Surrogate-model predictions

Within estimated HSE06 hybrid DFT, Al on Hf's site next to interstitial O in HfO2 (space group Pca21) (remark: shallow levels aren't counted) is found to have a transition level ε(-/3-) measured from the VBM of 2.59 eV.